Rough figures, taken from calculations and perturbed at random

With approximate HSE, we obtain for C_Ge-S_Ge in diamond-cubic germanium an E_bind for (C_Ge–S_Ge)^{1+} from C_Ge^{0} + S_Ge^{1+} (positive if bound) of 0.46 eV.